HfW2O8 (space group P213) by ML-DD-r2SCANH with spin-orbit coupling → predicted band gap 6.93 eV
Zn3MgO4 (space group Cm) by ML-HSE06 → predicted band gap 3.08 eV
CuPtGa2O4 (space group R-3m) by ML-HSE06 → predicted band gap 0.00 eV
Sc₅Ni₂SbO₁₂ (space group I2₁2₁2₁) by ML-HSE06 → predicted band gap 4.46 eV
BeCdTe₂ (space group Pmn2₁) by ML-HSE06 → predicted band gap 2.23 eV
SKAs (space group Aea2) by ML-DD-RSH-CAM with spin-orbit coupling → predicted band gap 2.84 eV
TlKCsCl₃ (space group P2₁/m) by ML-HSE06 → predicted band gap 4.53 eV
PtLa₅Ge₃P (space group Imm2) by ML-HSE06 → predicted band gap 0.00 eV
ScBiO₄ (space group P2/c) by ML-G0W0 with spin-orbit coupling → predicted band gap 2.70 eV
Sr2(SeO3)F2 (space group Pnma) by ML-HSE06 → predicted band gap 6.44 eV
Re₄O₅F₇ (space group P2/c) by ML-HSE06 → predicted band gap 0.40 eV
ZnCr₂Se₄O₁₂ (space group Pc) by ML-HSE06 → predicted band gap 4.28 eV